Estimates for ideal, clean interfaces

crystal & functional & work of separation W_sep [J/m2] \\
\hline
P21/m HfTe3(001) on C2/m Ti8Se3(001) & surrogate r²SCAN+rVV10 & 1.74 \\